Estimates for ideal, clean interfaces

When ScPt(110) (Pm-3m) on a Pt<sub>3</sub>Si(10-1) (C2/m) substrate is calculated with ML-predicted r²SCAN+rVV10, the work of separation is 3.5 J/m². When Tb(0001) (P6<sub>3</sub>/mmc) on an YbPd(110) (Pm-3m) substrate is calculated with ML-predicted r²SCAN+rVV10, the work of separation is 2.2 J/m². When FePd(101) (P4/mmm) on a NiMnSb(110) (F-43m) substrate is calculated with ML-predicted r²SCAN+rVV10, the work of separation is 2.8 J/m². We ran ML-predicted r²SCAN+rVV10 on CeO<sub>2</sub>(110) (Fm-3m) on a Ge(110) (Fd-3m) substrate and found that its work of separation is 1.6 J/m². When Cmcm BaPd(010) on Cmcm CaPtO3(001) is calculated with ML-predicted r²SCAN+rVV10 (remark: this method failed a lab check: work of separation), the work of separation is 2.1 J/m². When P63/mcm Ti5Si3(10-11) on Ibam V6Si5(011) is calculated with ML-predicted r²SCAN+rVV10, the work of separation is 4.1 J/m². When NbGa<sub>3</sub>(001) (I4/mmm) on a TaB(010) (Cmcm) substrate is calculated with ML-predicted r²SCAN+rVV10, the work of separation is 4.4 J/m². We ran ML-predicted r²SCAN+rVV10 on Fd-3m HfMo2(110) on I4/m Zr5Te4(100) and found that its work of separation is 2.1 J/m². When Nb(100) (Im-3m) on a SrPd<sub>5</sub>(0001) (P6/mmm) substrate is calculated with ML-predicted r²SCAN+rVV10, the work of separation is 4.7 J/m². When Nb<sub>5</sub>Si<sub>3</sub>(101) (I4/mcm) on a MgTi<sub>2</sub>O<sub>5</sub>(001) (Cmcm) substrate is calculated with ML-predicted r²SCAN+rVV10 (remark: this method failed a lab check: work of separation), the work of separation is 2.3 J/m². When Pd<sub>3</sub>Sn(111) (Pm-3m) on a MoS<sub>2</sub>(0001) (R3m) substrate is calculated with ML-predicted r²SCAN+rVV10 (remark: this method failed a lab check: work of separation), the work of separation is 0.8 J/m². When LaRu<sub>2</sub>(100) (Fd-3m) on a Ti<sub>2</sub>C(100) (Fd-3m) substrate is calculated with ML-predicted r²SCAN+rVV10, the work of separation is 3.6 J/m². When AlF<sub>3</sub>(11-20) (R-3c) on a Rb<sub>2</sub>Te(110) (Fm-3m) substrate is calculated with ML-predicted r²SCAN+rVV10, the work of separation is 0.5 J/m². When ZnSnF<sub>6</sub>(01-12) (R-3) on a HfO<sub>2</sub>(210) (Pca2<sub>1</sub>) substrate is calculated with ML-predicted r²SCAN+rVV10, the work of separation is 1.3 J/m². When W<sub>2</sub>C(101) (Pbcn) on a NiCl<sub>2</sub>(0001) (R-3m) substrate is calculated with ML-predicted r²SCAN+rVV10 (remark: this method failed a lab check: work of separation), the work of separation is 0.6 J/m². When YAg(100) (Pm-3m) on a KMgF<sub>3</sub>(100) (Pm-3m) substrate is calculated with ML-predicted r²SCAN+rVV10 (remark: this method failed a lab check: work of separation), the work of separation is 0.7 J/m². When Ti<sub>2</sub>C(100) (Fd-3m) on a TaC(100) (Fm-3m) substrate is calculated with ML-predicted r²SCAN+rVV10, the work of separation is 4.6 J/m². We ran ML-predicted r²SCAN+rVV10 on NbAs<sub>2</sub>(001) (C2/m) on a GeSe(100) (Pnma) substrate (remark: this method failed a lab check: work of separation) and found that its work of separation is 1.7 J/m². When TiAlN<sub>2</sub>(001) (P4/mmm) [rock salt (100)] on a TmMg(100) (Pm-3m) substrate is calculated with ML-predicted r²SCAN+rVV10, the work of separation is 2.3 J/m². We ran ML-predicted r²SCAN+rVV10 on TiO(001) (C2/m) on a Pd<sub>20</sub>Te<sub>7</sub>(11-20) (R-3) substrate and found that its work of separation is 2.4 J/m². We ran ML-predicted r²SCAN+rVV10 on Ir(111) on Li2O(110) (antifluorite structure) (remark: this method failed a lab check: a work of adhesion's change between two substrates) and found that its work of separation is 1.5 J/m². We ran ML-predicted r²SCAN+rVV10 on Ta<sub>2</sub>C(10-10) (P-3m1) on a Ba<sub>3</sub>In<sub>2</sub>O<sub>6</sub>(001) (I4/mmm) substrate (remark: this method failed a lab check: work of separation) and found that its work of separation is 2.2 J/m². When Pm-3m ThRh3(100) on P42/mnm MgF2(100) is calculated with ML-predicted r²SCAN+rVV10 (remark: this method failed a lab check: work of separation), the work of separation is 0.5 J/m². When SrSe(100) (Fm-3m) on a KI(100) (Fm-3m) substrate is calculated with ML-predicted r²SCAN+rVV10, the work of separation is 0.2 J/m².